Estimates from a network trained on simulations for possibly hypothetical materials

## Ta₅TiIn₃GePd₄ in P3m1
ML-r2SCAN results
interband contribution to ε2 at 1.5 eV: 29.1

## La₂PbO₄ in I-42d
ML-r2SCAN+rVV10 results
specific heat cv at 298 K: 0.280 J/(g K)

## Sr₆ScCrC₆O₁₈ in R-3
ML-r2SCAN+U results
electron effective mass me* along the c direction: 9.5 m_e

## In₃CoLa₄ in P4/mmm
ML-r2SCAN results
width of the photon-energy range with hyperbolic dispersion: 0.000 eV

## AlGaSrO₄ in C2
ML-HSE06 results
optical birefringence: 0.031

## Rh₄PtSnNiCo₁₂Ti in I-4m2
ML-r2SCAN results
interband contribution to ε2 at 2 eV: 27.8

## Fe4GeSi in P3121
ML-r2SCAN results
spontaneous magnetization: 1.538 T

## Na4BeZn2H2Se4 in Pbcn
ML-r2SCAN shifted to the HSE06 gap results
long-wavelength Δn: 0.062